| compound | symmetry | case | method | remark | result |
|---|---|---|---|---|---|
| Ba2Sr3Pb2F16 | R3m | Ba vacancy | ML-r²SCAN+rVV10 with HSE06 band edges | further charges may be stable | acceptor ionization energy (0/-1) 1.1 eV |
| CuAlSiSe4 | I-4 | - | ML-r²SCAN | - | ε(0) 9 |
| Y7MgZr8N16 | P-1 | - | ML-r²SCAN | - | ħω_p 5.0 eV |
| non-crystalline hafnium calcium gallium oxynitride (Hf0.51Ca0.27Ga0.22O1.119N0.334) | - | - | ML-r²SCAN+rVV10 | a learned potential made the glass | formation energy per atom (E_form) -2.8 eV/atom |
| amorphous Mg0.8Hf0.2O1.2/Si3Ge interface | - | - | ML-r²SCAN with hybrid band edges | a learned potential made the glass; this method failed a lab check | conduction band offset (CBO, Mg0.8Hf0.2O1.2 minus Si3Ge) 1.8 eV |
| Ag3Sn/c-BN(001) contact | - | - | ML-r²SCAN | - | interface energy 4.9 J m⁻² |
| Ba2NiZr3F20 | P1 | - | ML-r²SCAN | - | predicted band gap 1.8 eV |
| tetragonal ZrS(001) on high-temperature BaSiO3(001) | - | - | ML-r²SCAN+rVV10 with HSE06 band edges | this method failed a lab check | Schottky barrier Φn 1.8 eV |